Estimates, from a fitted model

# ML-estimated Debye characteristic temperature [kelvins]
LuAl2Ni5: 380
Li2Ge3N3: 510
Gd5Er2Cl21: 210
Ce3Pd20As6: 230
SIrSn: 350
TaInS2: 210
K0.73Ba0.27Fe2As2: 260
cubic La2Zr3C2O3 (Fm-3m, #225): 390
CrSnAu2: 140
CrLuMn5Sn6: 300
Al2GaIn: 240
Os2Rh15Se15: 270
HfZrTiNbCo: 260
ZnAgAs: 230
ErTcO5: 310
Pr(Se3Rh)4: 280
Ta5Co3: 310
Mg(CdAs)2: 230
Sr2Mg2MnP2O2: 350
P5Pt2Al: 390
Lu2Zr4O: 250
DyGe2Ru2 (I4/mmm): 300
CaCu2Sb2: 230
CaPdSb3: 210
GdCu4AgRuPt: 250
tetragonal BaP2Cu2 (I4/mmm, #139): 310
Mn2.15Ir3.75Co1.25B2: 320
Ag2HgH4: 180
CaGe3Rh: 270
La3Mg4Pt3: 200
TeTaTiCoZr: 280
BiAu: 120